a-B–Se (5 at.% B and 95 at.% Se) was studied in ML-r2SCAN+rVV10 (remark: a learned potential made the glass), where its energy of formation equals 0.04 eV/atom. amorphous Co–Zr–B alloy (71 at.% Co, 19 at.% Zr and 10 at.% B) was studied in ML-r2SCAN (remark: a learned potential made the glass), where its volumetric mass density equals 8.07 g/cm³.